Learned estimates of DFT results for possibly hypothetical materials

Formula & Symmetry & Theory & Reflectivity for light of wavelength 633 nm [%] \\
\hline
Ca₃MgPd₄ & P4/mmm, no. 123 & ML-DFT-r2SCAN & 72.8 \\
NdIrIn₂Ga₂ & Pmma, no. 51 & ML-DFT-r2SCAN & 57.9 \\
CaMg₂Zn₂Sn₂ & R3̄m, no. 166 & ML-DFT-r2SCAN & 58.8 \\
CaPd₂Si & Cmcm, no. 63 & ML-DFT-r2SCAN & 56.9 \\
VRh₂ & Cmmm, no. 65 & ML-DFT-r2SCAN & 69.9 \\
BaCuBi3 & Pmn21 & ML-r2SCAN+rVV10 & 57.1 \\
InHf₅S₈ & C2/m, no. 12 & ML-DFT-r2SCAN & 27.8 \\
CaIrPdZn2 & P-1 & ML-DFT-r2SCAN & 54.8 \\
Y2Zn17 & R-3m & ML-DFT-r2SCAN & 58.0 \\
Sc₄SiC₂Bi & P6̄m2, no. 187 & ML-DFT-r2SCAN & 53.7 \\
Ag₅Si₂S₇ & Cc, no. 9 & ML-DFT-r2SCAN & 13.8 \\
La₂Pa₃Al₆Bi₄ & Pmmm, no. 47 & ML-DFT-r2SCAN & 56.8 \\